# Surrogate-model predictions for materials that may not exist (not calculations)

With ML-r2SCAN+rVV10, we obtain for Rb2MgAt4 (space group I4/mmm) a V/N of 45 Å³/atom.
Calculations on Pm on In's site in AgInTeS (space group Cc) (in the growth that favours it most) with ML-r2SCAN+rVV10 with HSE06 band edges (remark: further charges may be stable) yield a ΔEf(q = 0) with the Fermi energy at the VBM of 1.5 eV.
Calculations on tetragonal GeO2(100) on top of CsF(100) with ML-r2SCAN+rVV10 with HSE06 band edges yield a barrier height for electrons going from CsF to GeO2 of -5.1 eV.
Calculations on Al2SiBi (space group R3m) with ML-DFT (r2SCAN) yield a product of resistivity and mean free path of 15 ×10⁻¹⁶ Ω m².
Calculations on Sr10Sc3Sb3 (space group P-62m) with ML-r2SCAN+rVV10 yield a V/N of 38 Å³/atom.
Calculations on C11H18N6 (space group P-1) with ML-r2SCAN+rVV10 shifted to the HSE06 gap yield an absorption threshold for vertical transitions at α = 1 μm⁻¹ of 5.5 eV.
Calculations on MgPd5Pt6 (space group Immm) with ML-DFT (r2SCAN) yield an interband imaginary permittivity ε″ at 2 eV of 20.
Calculations on ZnSc4O7 (space group C2/c) (for T = 300 K) with ML-DFT (r2SCAN) yield a median phonon scattering time for heat-carrying modes of 2.0 ps.